Surrogate-model predictions

According to ML-r2SCAN+rVV10, the V-terminated V3Si(001) (A15 structure)/Ru(0001) interface (remark: this method has passed no lab check, and failed one on pairs that react) has a reversible work per unit area to separate the interface into two free surfaces of 5.11 J/m².
At the ML-r2SCAN+rVV10 level, the N-terminated TaN(11−21) (ε-TaN structure)/Ag(111) interface (remark: this method has passed no lab check, and failed one on pairs that react) shows a reversible work per unit area to separate the interface into two free surfaces of 1.64 J/m².
According to ML-r2SCAN+rVV10, the tetragonal Bi2O2Se(103)/cubic RbAu(110) interface has a work per unit area to separate the interface into two free surfaces of 0.59 J/m².
At the ML-r2SCAN+rVV10 level, the half-Heusler NbFeSb(100)/cubic GaAs(110) interface shows a work per unit area to separate the interface into two free surfaces of 1.6 J/m².